These calculated values have been blurred a little, so none is exact

[approximate r2SCAN] orthorhombic YF3, interstitial P atom in charge state +5 (remark: 1 of the search's elastic bands or relaxations gave no result, which could hide a lower path): rate-limiting migration barrier (along [0 1 0]) = 2.99 eV
[approximate HSE06] fluorite CaF2, 0 state of Ar in interstitial configuration: migration barrier (in all three dimensions) = 1.44 eV
[approximate r2SCAN] CdTe (F-43m), +4 state of Zr in interstitial configuration, zinc-blende: energy barrier for diffusion (excluding formation) (in all three dimensions) = 1.78 eV
[approximate r2SCAN] LiTaO3 (R3c), Ag on interstitial sites in the +2 charge state, rhombohedral, unpaired electrons: 1: rate-limiting migration barrier (within the (0 0 1) plane) = 1.4 eV
[approximate r2SCAN] TiSi2 (Fddd), B on the Si site paired with a Si vacancy, C54: hopping barrier for long-range diffusion (along [1 1 0]) = 0.65 eV
[approximate HSE06] SrTiO3 (I4/mcm), N_O–V_O pair in charge state +1, tetragonal (remark: The test that the top is a first-order saddle didn't settle): long-range migration barrier (in all three dimensions) = 1.43 eV
[approximate r2SCAN] cubic BN, substitutional Ca on the B sublattice diffusing with a B vacancy [-4]: migration enthalpy (in all three dimensions) = 3.83 eV
[approximate r2SCAN] HfZrO4 (Pc), Zn interstitial carrying total charge 0, ordered ferroelectric: kinetic barrier to long-range diffusion (along [1 0 0]) = 1.29 eV
[approximate r2SCAN] bcc W, Ge_W–V_W complex: long-range migration barrier (in all three dimensions) = 2.61 eV
[approximate r2SCAN] Ga2O3, S on interstitial sites with charge +2, β-phase: energy barrier for diffusion (excluding formation) (along [0 1 0]) = 1.63 eV
[approximate HSE06] monoclinic ZrO2, Cl interstitial carrying total charge -1 (remark: The r2SCAN search in 240 sites also met a path whose top is at only about 1.1 eV): migration barrier (within the (1 0 0) plane) = 1.58 eV
[approximate HSE06] SiC (P63mc), B_C + V_C complex in charge state +1, 4H: migration energy (within the (0 0 1) plane) = 5.03 eV
[approximate r2SCAN] HfO2 (Pca21), vacancy-mediated S diffusion, polar orthorhombic, on O's site, paired with a vacancy of O, charge +2: kinetic barrier to long-range diffusion (along [0 0 1]) = 1.4 eV
[approximate r2SCAN] GaAs (F-43m), Ru interstitial, q = +2, zinc-blende (remark: At the highest saddle the closed shell isn't the lowest electronic state; If the spin changes on the way, to 2 unpaired electrons, the barrier in r2SCAN in the smaller cell could be as low as 1.29 eV; If the spin changes on the way, to 4 unpaired electrons, the barrier in r2SCAN in the smaller cell could be as low as 1.36 eV): diffusion barrier (in all three dimensions) = 1.55 eV
[approximate HSE06] SiGe, La_int, q = +3, ordered zinc-blende (remark: In r2SCAN, at the highest saddle, a mostly empty level lies below the host's valence edge, so the defect may not quite hold this charge there; At the highest saddle the closed shell isn't the lowest electronic state): migration barrier (in all three dimensions) = 1.2 eV
[approximate r2SCAN] WSe2, Zn atom at an interstitial site, q = 0, bulk 2H: migration enthalpy (within the (0 0 1) plane) = 1.01 eV
[approximate r2SCAN] MoS2 (P63/mmc), Si on interstitial sites [+2], bulk 2H: rate-limiting migration barrier (within the (0 0 1) plane) = 1.23 eV
[approximate r2SCAN] AlN (P63mc), +1 state of P(N) diffusing via V(N), wurtzite: diffusion barrier (within the (0 0 1) plane) = 4.34 eV
[approximate r2SCAN] fcc Pt, substitutional Mo on the Pt sublattice diffusing with a Pt vacancy: migration energy (in all three dimensions) = 2.74 eV
[approximate r2SCAN] C (Fd-3m), interstitial Ni atom, q = 0, diamond-cubic: migration barrier (in all three dimensions) = 0.32 eV
[approximate r2SCAN] hexagonal La2O3, N_O with a neighbouring V_O, q = +1: activation energy for migration (within the (0 0 1) plane) = 1.23 eV
[approximate r2SCAN] TiN, Ta on Ti moving with a neighbouring V_Ti, rock-salt: migration barrier (in all three dimensions) = 4.72 eV
[approximate r2SCAN] Si3N4, P_N-V_N pair [+1], β-phase (remark: At the highest saddle the closed shell isn't the lowest electronic state): hopping barrier for long-range diffusion (along [0 0 1]) = 4.67 eV
[approximate r2SCAN] litharge-type SnO, Be in interstitial configuration, q = +2: migration barrier (within the (0 0 1) plane) = 1.23 eV